Rough figures, taken from calculations and perturbed at random

The C_O–N_O center in ferroelectric orthorhombic HfO2 was studied in approximate HSE06, where its (+1/0) level relative to the valence band maximum equals 3.01 eV.

B on C's site next to interstitial F in 4H-SiC (P63mc) was studied in approximate HSE06 (remark: B_C–F_i(+4) may not be converged), where its (+4/+2) level's depth below the conduction band minimum equals 2.63 eV.

The Sc–vacancy pair moving on the Cd sublattice in zincblende CdTe (-1 charge state) was studied in approximate r2SCAN, where its migration barrier for 3D diffusion equals 2.02 eV.

Within approximate HSE06, the O_C defect in cubic diamond (C) is found to have a (-1/-2) level relative to the valence band maximum of 5.14 eV.

Within approximate HSE06, the Al_Si–Li_i center in α-quartz SiO2 is found to have an E_bind (> 0 is attractive) for (Al_Si-Li_i)⁰ from Al_Si⁻¹ + Li_i⁺¹ of 1.64 eV.

Within approximate HSE06, the Ag_Zn–Ga_Zn center in wurtzite ZnO (P63mc) is found to have an E_bind (> 0 is attractive) for EF at the CBM of 0.19 eV.

Within approximate HSE06, the Ga–vacancy pair moving on the Al sublattice in corundum Al2O3 (-3 charge state) is found to have a migration barrier for 3D diffusion of 2.29 eV.

The Mg_Ti–Nb_Ti center in rutile (TiO2) was studied in approximate HSE06 (remark: sensitive to the host's soft mode; the host may rearrange around Mg_Ti–Nb_Ti(+1)), where its (+1/-1) level relative to the valence band maximum equals 0.8 eV.

Within approximate HSE06, P on S's site next to Ta on Mo's site in 2H-MoS2 (P63/mmc) is found to have a (-1/-2) level relative to the valence band maximum of 0.66 eV.

Within approximate HSE06, the Si_Zr defect in m-ZrO2 is found to have a (+1/0) level relative to the valence band maximum of 0.58 eV.

The Bi_Si–Pt_Si center in c-Si was studied in approximate HSE06 (remark: at or just beyond a band edge in HSE06), where its (+2/+1) level's depth below the conduction band minimum equals 1.1 eV.

C on O's site next to Zn on Ga's site in β-Ga2O3 (C2/m) was studied in approximate HSE06, where its E_bind (> 0 is attractive) for (C_O-Zn_Ga)⁰ from C_O⁺¹ + Zn_Ga⁻¹ equals 0.85 eV.

The N_i–N_i center in wurtzite AlN (P63mc) was studied in approximate HSE06, where its (0/-1) level relative to the valence band maximum equals 3.35 eV.

The P_Si–Si_Hf center in zircon-type HfSiO4 was studied in approximate HSE06, where its E_bind (> 0 is attractive) for (P_Si-Si_Hf)⁺¹ from P_Si⁺¹ + Si_Hf⁰ equals 0.42 eV.

Within approximate HSE06, the Y_Hf–V_O center in Hf1 O4 Zr1 (Pc) (ordered alloy) is found to have a (+1/0) level relative to the valence band maximum of 3.52 eV.

The Al_Ga–In_Ga center in wurtzite GaN was studied in approximate HSE06, where its E_bind (> 0 is attractive) for (Al_Ga-In_Ga)⁰ from Al_Ga⁰ + In_Ga⁰ equals -0.21 eV.

Be on Ga's site next to Sn on Ga's site in zinc-blende GaAs (F-43m) was studied in approximate HSE06, where its E_bind (> 0 is attractive) for (Be_Ga-Sn_Ga)⁰ from Be_Ga⁻¹ + Sn_Ga⁺¹ equals 0.47 eV.

Interstitial Ca diffusion in ordered zincblende InGaAs2 (+2 charge state) was studied in approximate r2SCAN, where its barrier to migration along the (0 0 1) plane equals 1.46 eV.

The S_N–H_i center in B1 N1 (F-43m) was studied in approximate HSE06, where its E_bind (> 0 is attractive) for neutral defects equals 2.82 eV.

Within approximate HSE06, the V_O–V_O center in cubic Sc2O3 is found to have an E_bind (> 0 is attractive) for (V_O-V_O)⁺² from V_O⁺¹ + V_O⁺¹ of -0.08 eV.

Interstitial Mg diffusion in cuprite Cu2O (+2 charge state) was studied in approximate r2SCAN (remark: The lowest form's or the saddle's largest moves, in the smaller cell and then in HSE06, add up to over 0.8 Å, so HSE06's value is less sure), where its migration barrier for 3D diffusion equals 0.52 eV.

Interstitial Pd diffusion in zincblende ZnTe (neutral) was studied in approximate r2SCAN, where its migration barrier for 3D diffusion equals 0.02 eV.

Within approximate HSE06, Al on Y's site next to Si on Y's site in cubic Y2O3 (Ia-3) (remark: the host may rearrange around Al_Y–Si_Y(+3)) is found to have a (+3/+2) level relative to the valence band maximum of 0.58 eV.

Sr on La's site next to Y on La's site in hexagonal La2O3 (P-3m1) was studied in approximate HSE06, where its (0/-1) level's depth below the conduction band minimum equals 4.55 eV.

Hf on Ge's site next to P on Ge's site in α-quartz GeO2 (P3121) was studied in approximate HSE06 (remark: the host may rearrange around Hf_Ge–P_Ge(-1); the host may rearrange around P_Ge(-1)), where its E_bind (> 0 is attractive) for (Hf_Ge-P_Ge)⁻¹ from Hf_Ge⁰ + P_Ge⁻¹ equals 0.4 eV.

The P_Si defect in sinoite (Si2N2O) was studied in approximate HSE06, where its (+1/-1) level relative to the valence band maximum equals 4.94 eV.

F on O's site next to Ge on In's site in bixbyite In2O3 (Ia-3) was studied in approximate HSE06, where its E_bind (> 0 is attractive) for (F_O-Ge_In)⁺² from F_O⁺¹ + Ge_In⁺¹ equals -0.16 eV.

Within approximate HSE06, the V_N–H_i center in β-Si3N4 (remark: v_N–H_i(-4) may not be converged; at or just beyond a band edge in HSE06) is found to have a (-3/-4) level relative to the valence band maximum of 6.37 eV.

W on In's site next to a vacancy of In in InGaZnO4 (P2/m) (an ordered alloy) was studied in approximate HSE06, where its (+2/+1) level relative to the valence band maximum equals 0.19 eV.

Pd migration by the interstitial mechanism in Ge (Fd-3m) (diamond-cubic, charge 0) was studied in approximate r2SCAN, where its migration barrier for 3D diffusion equals 0.04 eV.